Estimates for ideal, clean interfaces

{"formula": "Pt(110) on a ScAs(100) substrate", "xc": "ML-estimated r2SCAN+rVV10", "work of separation W_sep [J/m²]": 3.24}